β-In2O3/β-AlGaO3 heterojunction, pseudomorphic on β-Al0.5Ga1.5O3(010) by an ML model of a dielectric-dependent hybrid with spin–orbit coupling (remark: this method failed a lab check) → valence-band edge of β-In2O3 above that of β-AlGaO3 0.20 eV
La0.5Y0.5Al0.5In0.5O3/YGa0.75Lu0.25O3 on SrTiO3(001) by an ML model of a dielectric-dependent hybrid with spin–orbit coupling (remark: this method failed a lab check) → valence-band edge of La0.5Y0.5Al0.5In0.5O3 above that of YGa0.75Lu0.25O3 -0.15 eV
β-Al1.5In0.25Ga0.25O3/β-Al1.25Ga0.75O3 heterojunction, pseudomorphic on β-Al0.75In0.5Ga0.75O3(010) by an ML model of a dielectric-dependent hybrid with spin–orbit coupling (remark: this method failed a lab check) → valence-band edge of β-Al1.5In0.25Ga0.25O3 above that of β-Al1.25Ga0.75O3 -0.14 eV
CaSnO3/PbSnO3 heterojunction, pseudomorphic on YLuO3(001) by an ML model of a dielectric-dependent hybrid with spin–orbit coupling (remark: this method failed a lab check) → valence-band edge of CaSnO3 above that of PbSnO3 -1.23 eV
CaZr0.5Ge0.5O3/LaSc0.75Lu0.25O3 on KTa0.75Sb0.25O3(001) by an ML model of a dielectric-dependent hybrid with spin–orbit coupling (remark: this method failed a lab check) → valence-band edge of CaZr0.5Ge0.5O3 above that of LaSc0.75Lu0.25O3 -0.80 eV
SrSnO3/NaSbO3 heterojunction, pseudomorphic on SrTiO3(001) by an ML model of a dielectric-dependent hybrid with spin–orbit coupling (remark: this method failed a lab check) → valence-band edge of SrSnO3 above that of NaSbO3 0.15 eV
β-Al1.5In0.5O3/β-AlIn0.25Ga0.75O3 heterojunction, pseudomorphic on β-Al0.25In0.25Ga1.5O3(−201) by an ML model of a dielectric-dependent hybrid with spin–orbit coupling (remark: this method failed a lab check) → valence-band edge of β-Al1.5In0.5O3 above that of β-AlIn0.25Ga0.75O3 -0.02 eV
β-Al1.5Ga0.5O3/β-Al1.25In0.25Ga0.5O3 heterojunction, pseudomorphic on β-Ga2O3(010) by an ML model of a dielectric-dependent hybrid with spin–orbit coupling (remark: this method failed a lab check) → valence-band edge of β-Al1.5Ga0.5O3 above that of β-Al1.25In0.25Ga0.5O3 0.02 eV
β-Al0.5In0.25Ga1.25O3/β-Al0.5Ga1.5O3 heterojunction, pseudomorphic on β-Al1.5In0.25Ga0.25O3(001) by an ML model of a dielectric-dependent hybrid with spin–orbit coupling (remark: this method failed a lab check) → valence-band edge of β-Al0.5In0.25Ga1.25O3 above that of β-Al0.5Ga1.5O3 0.09 eV
Ba0.5Pb0.5HfO3/BaSn0.25Ge0.75O3 heterojunction, pseudomorphic on LaGaO3(001) by an ML model of a dielectric-dependent hybrid with spin–orbit coupling (remark: this method failed a lab check) → valence-band edge of Ba0.5Pb0.5HfO3 above that of BaSn0.25Ge0.75O3 0.63 eV
BiScO3/Ba0.5Ca0.5HfO3 heterojunction, pseudomorphic on LaScO3(001) by an ML model of a dielectric-dependent hybrid with spin–orbit coupling (remark: this method failed a lab check) → valence-band edge of BiScO3 above that of Ba0.5Ca0.5HfO3 1.28 eV
β-Al0.25In0.5Ga1.25O3/β-AlGaO3 on β-In0.5Ga1.5O3(001) by an ML model of a dielectric-dependent hybrid with spin–orbit coupling (remark: this method failed a lab check) → valence-band edge of β-Al0.25In0.5Ga1.25O3 above that of β-AlGaO3 0.18 eV
K0.5Na0.5SbO3/NaSbO3 heterojunction, pseudomorphic on Ba0.5Pb0.5TiO3(001) by an ML model of a dielectric-dependent hybrid with spin–orbit coupling (remark: this method failed a lab check) → valence-band edge of K0.5Na0.5SbO3 above that of NaSbO3 0.17 eV
Na0.5Ag0.5Ta0.5Nb0.5O3/Ba0.5Pb0.5TiO3 heterojunction, pseudomorphic on YInO3(001) by an ML model of a dielectric-dependent hybrid with spin–orbit coupling (remark: this method failed a lab check) → valence-band edge of Na0.5Ag0.5Ta0.5Nb0.5O3 above that of Ba0.5Pb0.5TiO3 -0.39 eV
KTa0.5Nb0.5O3/CaSn0.5Ge0.5O3 heterojunction, pseudomorphic on LaAl0.5Sc0.5O3(001) by an ML model of a dielectric-dependent hybrid with spin–orbit coupling (remark: this method failed a lab check) → valence-band edge of KTa0.5Nb0.5O3 above that of CaSn0.5Ge0.5O3 0.45 eV
PbHf0.75Ti0.25O3/Sr0.5Pb0.5SnO3 heterojunction, pseudomorphic on KTaO3(001) by an ML model of a dielectric-dependent hybrid with spin–orbit coupling (remark: this method failed a lab check) → valence-band edge of PbHf0.75Ti0.25O3 above that of Sr0.5Pb0.5SnO3 0.39 eV
Ca0.5Pb0.5Zr0.5Sn0.5O3/SrHf0.5Sn0.5O3 heterojunction, pseudomorphic on PbHfO3(001) by an ML model of a dielectric-dependent hybrid with spin–orbit coupling (remark: this method failed a lab check) → valence-band edge of Ca0.5Pb0.5Zr0.5Sn0.5O3 above that of SrHf0.5Sn0.5O3 1.39 eV
KTa0.25Nb0.75O3/PbTiO3 heterojunction, pseudomorphic on La0.5Bi0.5ScO3(001) by an ML model of a dielectric-dependent hybrid with spin–orbit coupling (remark: this method failed a lab check) → valence-band edge of KTa0.25Nb0.75O3 above that of PbTiO3 -0.90 eV
Sr0.5Ca0.5Zr0.75Hf0.25O3/Ca0.5Pb0.5Sn0.25Ti0.75O3 on LaGaO3(001) by an ML model of a dielectric-dependent hybrid with spin–orbit coupling (remark: this method failed a lab check) → valence-band edge of Sr0.5Ca0.5Zr0.75Hf0.25O3 above that of Ca0.5Pb0.5Sn0.25Ti0.75O3 -1.68 eV
PbHfO3/SrZr0.5Hf0.5O3 heterojunction, pseudomorphic on SrHf0.75Ti0.25O3(001) by an ML model of a dielectric-dependent hybrid with spin–orbit coupling (remark: this method failed a lab check) → valence-band edge of PbHfO3 above that of SrZr0.5Hf0.5O3 1.30 eV
La0.5Bi0.5Sc0.5Y0.5O3/Ba0.5Sr0.5ZrO3 heterojunction, pseudomorphic on KNbO3(001) by an ML model of a dielectric-dependent hybrid with spin–orbit coupling (remark: this method failed a lab check) → valence-band edge of La0.5Bi0.5Sc0.5Y0.5O3 above that of Ba0.5Sr0.5ZrO3 1.33 eV
LaScO3/CaHf0.5Sn0.5O3 on KTaO3(001) by an ML model of a dielectric-dependent hybrid with spin–orbit coupling (remark: this method failed a lab check) → valence-band edge of LaScO3 above that of CaHf0.5Sn0.5O3 0.72 eV
PbHf0.25Ge0.75O3/BiAlO3 heterojunction, pseudomorphic on LaGaO3(001) by an ML model of a dielectric-dependent hybrid with spin–orbit coupling (remark: this method failed a lab check) → valence-band edge of PbHf0.25Ge0.75O3 above that of BiAlO3 0.20 eV
AgNbO3/Sr0.5Pb0.5HfO3 heterojunction, pseudomorphic on LaYO3(001) by an ML model of a dielectric-dependent hybrid with spin–orbit coupling (remark: this method failed a lab check) → valence-band edge of AgNbO3 above that of Sr0.5Pb0.5HfO3 0.12 eV